Machine-learning estimates, not calculations

formula  theory  remark  result
Hf2N2S(01-11) covered by ZrSi2(001)  surrogate r²SCAN+rVV10  this method failed a lab check: work of separation  work per unit area to separate the interface into two free surfaces 1.97 J m-2
Mg2GeO4(111) covered by Ti3InN(111)  surrogate r²SCAN+rVV10  this method failed a lab check: work of separation  work per unit area to separate the interface into two free surfaces 3.55 J m-2
W(110) on VN(110) (rock salt structure)  surrogate r²SCAN+rVV10  this method has passed no lab check, and failed one on pairs that react  reversible work per unit area to separate the interface into two free surfaces 4.5 J m-2
Fd-3m LaNi2(111) on Im-3m Mo(111)  surrogate r²SCAN+rVV10  -  work per unit area to separate the interface into two free surfaces 3.04 J m-2
TiIr3(111) covered by ScPd3(100)  surrogate r²SCAN+rVV10  -  work per unit area to separate the interface into two free surfaces 4.15 J m-2
Ag(110) covered by SrRuO3(100)  surrogate r²SCAN+rVV10  -  work per unit area to separate the interface into two free surfaces 1.34 J m-2
TbTe(100) covered by CuAl(11-2)  surrogate r²SCAN+rVV10  -  work per unit area to separate the interface into two free surfaces 1.26 J m-2
MgTe(11-20) covered by SbI3(01-12)  surrogate r²SCAN+rVV10  -  work per unit area to separate the interface into two free surfaces 0.39 J m-2
Er(10-10) covered by SrHg(100)  surrogate r²SCAN+rVV10  -  work per unit area to separate the interface into two free surfaces 1.96 J m-2
ZrSe3(001) covered by YSi(010)  surrogate r²SCAN+rVV10  this method failed a lab check: work of separation  work per unit area to separate the interface into two free surfaces 1.8 J m-2
P63/mmc Zr2N2S(0001) on P4/nmm AcOBr(001)  surrogate r²SCAN+rVV10  -  work per unit area to separate the interface into two free surfaces 0.28 J m-2
CuAu(101) on Sc-terminated ScB2(0001)  surrogate r²SCAN+rVV10  this method has passed no lab check, and failed one on pairs that react  reversible work per unit area to separate the interface into two free surfaces 3.44 J m-2